Machine-learning estimates, not calculations

Fd-3m Bi2Ru2O7(100) on Cmcm Gd3NbO7(010) was studied in ML-predicted r2SCAN+rVV10 (remark: this method failed a lab check: work of separation), where its work of separation per unit area equals 1.8 J/m^2.
Within ML-predicted r2SCAN+rVV10, tetragonal CuGaS2(101)/cubic Ar(111) is found to have a work of separation per unit area of 0.1 J/m^2.
rhombohedral LaAlO3(01-12)/cubic Mg2Si(111) was studied in ML-predicted r2SCAN+rVV10, where its work of separation per unit area equals 1.2 J/m^2.
cubic TiRe(110)/cubic K(111) was studied in ML-predicted r2SCAN+rVV10, where its work of separation per unit area equals 1.2 J/m^2.
Pm-3m MgAg(111) on I4/mmm TaNi2(110) was studied in ML-predicted r2SCAN+rVV10, where its work of separation per unit area equals 3 J/m^2.
Within ML-predicted r2SCAN+rVV10, tetragonal WSi2(110)/cubic CeO2(111) (remark: this method failed a lab check: work of separation) is found to have a work of separation per unit area of 1.7 J/m^2.
Within ML-predicted r2SCAN+rVV10, monoclinic Pd5B2(100)/hexagonal Ru(10-10) is found to have a work of separation per unit area of 4.2 J/m^2.
monoclinic NbAs2(001)/monoclinic MoTe2(001) was studied in ML-predicted r2SCAN+rVV10, where its work of separation per unit area equals 1.3 J/m^2.
Within ML-predicted r2SCAN+rVV10, trigonal ZrS2(0001)/trigonal BaMg2Bi2(0001) is found to have a work of separation per unit area of 0.5 J/m^2.
hexagonal BaNiO3(11-20)/cubic RbCl(100) was studied in ML-predicted r2SCAN+rVV10, where its work of separation per unit area equals 0.7 J/m^2.
Within ML-predicted r2SCAN+rVV10, trigonal NiTe2(0001)/orthorhombic Ti3B4(001) is found to have a work of separation per unit area of 2.3 J/m^2.
Within ML-predicted r2SCAN+rVV10, Pm-3m ScPd3(100) on I4/m Nb5Se4(110) is found to have a work of separation per unit area of 1.9 J/m^2.